Values estimated by a neural network for materials that may not exist.

Q: What does ML-r2SCAN+D3 give for amorphous Ge₄₅S₂₅Sb₉Si₄Te₁₇ (remark: a learned potential made the glass)?
A: The estimated E_gap (excl. tail states) is 1.2 eV.

Task: estimate the ML-HSE06 result for amorphous Si₀.₅₈Y₀.₃Sc₀.₁₂O₁.₇₉ (remark: a learned potential made the glass).
Answer: estimated band gap Eg including band-tail states 5.8 eV

Q: What does ML-HSE06 give for amorphous Ta51S33Mg16 oxynitride with 28% N (remark: a learned potential made the glass)?
A: The estimated band gap Eg including band-tail states is 3.3 eV.

Task: estimate the ML-HSE06 result for amorphous Si93Y7 oxide (remark: a learned potential made the glass).
Answer: estimated band gap Eg including band-tail states 6.3 eV

Task: estimate the ML-HSE06 result for amorphous Ta65Al25Mg10 oxide (remark: a learned potential made the glass).
Answer: estimated band gap Eg including band-tail states 4.8 eV

Q: What does ML-HSE06 give for amorphous Si12Ga4Te63Se21 (remark: a learned potential made the glass)?
A: The estimated E_gap (excl. tail states) is 1.5 eV.

Task: estimate the ML-r2SCAN+D3 result for amorphous Ge₁₃S₂₉Ta₂₃Te₃₅ (remark: a learned potential made the glass).
Answer: estimated E_gap (excl. tail states) 1.5 eV

Task: estimate the ML-HSE06 result for amorphous Ge22Ga14Si7Se57 (remark: a learned potential made the glass).
Answer: estimated E_gap (excl. tail states) 2.3 eV

Q: What does ML-r2SCAN+D3 give for amorphous As19Se45Te36 (remark: a learned potential made the glass)?
A: The estimated E_gap (excl. tail states) is 1.2 eV.

Task: estimate the ML-r2SCAN+D3 result for amorphous Si30As70 (remark: a learned potential made the glass).
Answer: estimated E_gap (excl. tail states) 1.6 eV

Q: What does ML-HSE06 give for amorphous Si₀.₆₄La₀.₃₃Sr₀.₀₃OxNy (N/(N+O) = 0.08) (remark: a learned potential made the glass)?
A: The estimated band gap Eg including band-tail states is 5.0 eV.

Q: What does ML-HSE06 give for amorphous Sb68Ti32 oxynitride with 28% N (remark: a learned potential made the glass)?
A: The estimated band gap Eg including band-tail states is 2.7 eV.

Q: What does ML-HSE06 give for amorphous Al₁₁Sb₄Se₈₅ (remark: a learned potential made the glass)?
A: The estimated E_gap (excl. tail states) is 1.9 eV.

Q: What does ML-r2SCAN give for amorphous Ta59Sb22Al16La3 oxynitride with 17% N (remark: a learned potential made the glass)?
A: The estimated band gap Eg including band-tail states is 2.8 eV.

Task: estimate the ML-HSE06 result for amorphous W36As6Te44S14 (remark: a learned potential made the glass).
Answer: estimated E_gap (excl. tail states) 1.9 eV

Task: estimate the ML-r2SCAN result for amorphous Si52Al21Ta14Sr13 oxide (remark: a learned potential made the glass).
Answer: estimated band gap Eg including band-tail states 4.1 eV

Q: What does ML-r2SCAN+D3 give for amorphous Ga8Al7Te69S16 (remark: a learned potential made the glass)?
A: The estimated E_gap (excl. tail states) is 1.0 eV.

Task: estimate the ML-r2SCAN+D3 result for amorphous As13S11Se37Te39 (remark: a learned potential made the glass).
Answer: estimated E_gap (excl. tail states) 1.1 eV

Q: What does ML-HSE06 give for amorphous Ge₀.₇₉Ti₀.₁₅Y₀.₀₆O₁.₉₇ (remark: a learned potential made the glass)?
A: The estimated band gap Eg including band-tail states is 4.7 eV.

Q: What does ML-HSE06 give for amorphous Al40Sb31Sr29 oxide (remark: a learned potential made the glass)?
A: The estimated band gap Eg including band-tail states is 4.4 eV.

Q: What does ML-HSE06 give for amorphous Al₀.₅₈Si₀.₂₅Sr₀.₁₇O₁.₅₄ (remark: a learned potential made the glass)?
A: The estimated band gap Eg including band-tail states is 5.3 eV.

Q: What does ML-r2SCAN give for amorphous Ge oxide (remark: a learned potential made the glass)?
A: The estimated band gap Eg including band-tail states is 3.8 eV.

Q: What does ML-r2SCAN+D3 give for amorphous Ge₂₀S₇₁Sb₉ (remark: a learned potential made the glass)?
A: The estimated E_gap (excl. tail states) is 2.3 eV.

Q: What does ML-r2SCAN give for amorphous Si₀.₉₂Al₀.₀₈OxNy (N/(N+O) = 0.07) (remark: a learned potential made the glass)?
A: The estimated band gap Eg including band-tail states is 4.5 eV.

Q: What does ML-HSE06 give for amorphous Si9Sb5Se72Te14 (remark: a learned potential made the glass)?
A: The estimated E_gap (excl. tail states) is 1.8 eV.

Task: estimate the ML-HSE06 result for amorphous As46Ta44Y10 oxide (remark: a learned potential made the glass).
Answer: estimated band gap Eg including band-tail states 4.6 eV

Q: What does ML-r2SCAN+D3 give for amorphous Ge30Si16Se54 (remark: a learned potential made the glass)?
A: The estimated E_gap (excl. tail states) is 1.7 eV.

Q: What does ML-r2SCAN+D3 give for amorphous As₃₂Ge₁₉S₃₇Si₁₂ (remark: a learned potential made the glass)?
A: The estimated E_gap (excl. tail states) is 1.7 eV.

Task: estimate the ML-HSE06 result for amorphous Ta₀.₅₃Si₀.₃₆Sc₀.₁₁O₂.₂₁ (remark: a learned potential made the glass).
Answer: estimated band gap Eg including band-tail states 4.9 eV

Q: What does ML-HSE06 give for amorphous Si64Al31Sc5 oxynitride with 17% N (remark: a learned potential made the glass)?
A: The estimated band gap Eg including band-tail states is 4.7 eV.

Q: What does ML-r2SCAN give for amorphous Si₀.₇₆Al₀.₂₄OxNy (N/(N+O) = 0.12) (remark: a learned potential made the glass)?
A: The estimated band gap Eg including band-tail states is 4.2 eV.

Task: estimate the ML-r2SCAN result for amorphous Ga₀.₆₄Si₀.₃₆OxNy (N/(N+O) = 0.12) (remark: a learned potential made the glass).
Answer: estimated band gap Eg including band-tail states 3.0 eV